{"compound": "InB3O6", "space_group": "P-1, #2", "system": "(010)-oriented surface, from the bulk band edges", "method": "ML-r2SCAN", "ionisation energy [eV]": 7.73}
{"compound": "YInO3/SrSnO3 on AgNbO3(001)", "method": "an ML model of a dielectric-dependent hybrid + spin-orbit coupling", "remark": "this method failed a lab check", "conduction-band offset (SrSnO3 minus YInO3) [eV]": -1.24}
{"compound": "1L ZrSe3 supported on Au(111)", "method": "ML-r²SCAN+rVV10", "unrelaxed work of separation W_sep [J m-2]": 0.87}
{"compound": "InBi–Si(001) interface, with Li segregation", "method": "ML-r²SCAN with HSE06 band edges", "remark": "this method failed a lab check", "n-type Schottky barrier [eV]": 0.49}
{"compound": "SiC", "space_group": "P63mc, #186", "system": "P dopant on a Si site", "method": "ML-DD-RSH-CAM", "remark": "further charges may be stable", "acceptor ionization energy (0/-1) [eV]": 3.64}
{"compound": "monolayer ZrS2 on NbSe2", "method": "ML-r²SCAN+rVV10 with HSE06 band edges", "remark": "this method failed a lab check", "n-type Schottky barrier [eV]": 0.69}
{"compound": "K2MgBi2Te6", "space_group": "C2/m, #12", "method": "ML-r²SCAN+rVV10", "hole effective mass [m_e]": 0.80}
{"compound": "TiCu6W", "space_group": "Cm, #8", "method": "ML-r2SCAN", "ΔH_f [eV per atom]": 0.05}